Machine-learning estimates, not calculations

| Formula | Symmetry | Case | Method | Binding energy (energy released on pairing) for (Y_Hf–Ni_i)[-1] from Y_Hf[-1] + Ni_i[0] [eV] |
|---|---|---|---|---|
| monoclinic hafnium(IV) oxide | P21/c | yttrium–nickel complex (Y_Hf–Ni_i) | surrogate hybrid DFT (HSE06) | 0.23 |